# Estimates from a network trained on simulations for materials that may not exist

When a (20-21) slab of Sc2Be3C3 (P6_3/mmc) is calculated with ML-r²SCAN+rVV10, the WF is 3.51 eV.

We ran ML-r2SCAN on a Mg5Ga2/ZnSe(110) Schottky junction and found that its interface energy per unit area is -0.44 J m-2.

When TiMnSn2 (P2_13) is calculated with ML-r²SCAN, quasi-harmonic to first order, the mean linear thermal expansion coefficient at 300 K from r2SCAN is 18.1 ppm/K.

We ran ML-r²SCAN+rVV10 with HSE06 band edges on I4/mmm SrGa4(103) on I4/mcm CsN3(100) (remark: this method failed a lab check) and found that its Φ_Bn is 1.96 eV.

We ran ML-r²SCAN+rVV10 on 2L-AlSiSe3 (remark: this method failed a lab check) and found that its separation work is 0.246 J m-2.

We ran an ML model of a dielectric-dependent hybrid + SOC on a Pb0.5Ca0.5HfO3/Pb0.5Ba0.5TiO3 heterostructure (substrate: SrTiO3(001)) (remark: this method failed a lab check) and found that its E_v(first layer) - E_v(second layer) is 0.16 eV.

We ran ML-r²SCAN+rVV10 with HSE06 band edges on a magnesium vacancy defect (VMg) in MgS2 (Pbam) (remark: further charges may be stable) and found that its (0/-) CTL above the VBM is 0.68 eV.

When SeInTe3 (R-3) is calculated with ML-r²SCAN+rVV10, the conduction-band effective mass is 0.249 mₑ.

We ran ML-r2SCAN on the interchange of one Pa atom and one Cl atom in RbPaOCl4 (C2/m) (charge: 0) and found that its formation energy of a close antisite pair is 6.35 eV.

We ran ML-PBEsol on a (332) slab of Ba2Si (dibarium silicide) (I4/mcm) and found that its surface energy per unit area is 0.51 J m-2.

We ran ML-r²SCAN+rVV10 on Mg2ZrC2 (P-3m1) and found that its compression modulus is 108 GPa.

We ran ML-r2SCAN on a-HfSiO4 with a Co3Mo overlayer (remark: a learned potential made the glass; this method failed a lab check) and found that its EWF is 4.41 eV.